Output of a DFT surrogate for possibly hypothetical materials:

1. Sr9Al2Sb3O6 (Pm-3m): ML-r2SCAN+rVV10 r.m.s. Fermi speed 4.08 ×10⁵ m/s
2. Y2ScZn4Sb3 (P-4m2): ML-r2SCAN r.m.s. Fermi speed 4.17 ×10⁵ m/s
3. FeHf2B6 (P6/mmm, #191): ML-r2SCAN r.m.s. Fermi speed 4.52 ×10⁵ m/s
4. NiZnHfGe5 (I4mm, #107): ML-r2SCAN r.m.s. Fermi speed 6.12 ×10⁵ m/s
5. La2Hf3Al2 (C2/m): ML-r2SCAN r.m.s. Fermi speed 2.72 ×10⁵ m/s
6. TiIn2Ge (I4/mmm): ML-r2SCAN r.m.s. Fermi speed 4.85 ×10⁵ m/s
7. SnAgHo (P-62m, #189): ML-r2SCAN r.m.s. Fermi speed 4.52 ×10⁵ m/s
8. AlGaHf4C2 (P-6m2, #187): ML-r2SCAN r.m.s. Fermi speed 6.50 ×10⁵ m/s
9. Ni7Bi16CaO48 (C2/m, #12): ML-r2SCAN+U r.m.s. Fermi speed 1.80 ×10⁵ m/s
10. Ga2Ir2NiMgTi2 (P-4m2, #115): ML-r2SCAN r.m.s. Fermi speed 2.47 ×10⁵ m/s
11. BiCa2Ba2SbAs (I4mm, #107): ML-r2SCAN+rVV10 r.m.s. Fermi speed 3.25 ×10⁵ m/s
12. Au3RuFe2Ti2 (P-42m, #111): ML-r2SCAN r.m.s. Fermi speed 3.44 ×10⁵ m/s
13. HfSc2N3 (Pnma, #62): ML-r2SCAN r.m.s. Fermi speed 8.8 ×10⁵ m/s
14. Rh10Pd5Sc12Hf3 (Pca21, #29): ML-r2SCAN r.m.s. Fermi speed 3.70 ×10⁵ m/s
15. AlMgAu2Ca (P4/nmm, #129): ML-r2SCAN r.m.s. Fermi speed 7.06 ×10⁵ m/s
16. La3Pd4Ga2 (C2/m): ML-r2SCAN r.m.s. Fermi speed 3.61 ×10⁵ m/s